{"compound": "Sc12In8Sb10O45", "space_group": "P-1, triclinic", "method": "ML-r2SCAN+rVV10", "Poisson's ratio": 0.289}
{"compound": "BaLaY2P2C", "space_group": "I4/mmm, tetragonal", "method": "ML-r2SCAN+rVV10", "Poisson's ratio": 0.244}
{"compound": "TiNbRe2Si", "space_group": "P2_1/m, monoclinic", "method": "ML-r²SCAN", "Poisson's ratio": 0.300}
{"compound": "Sc2Au4GaGe", "space_group": "Amm2", "method": "ML-r²SCAN", "Poisson's ratio": 0.353}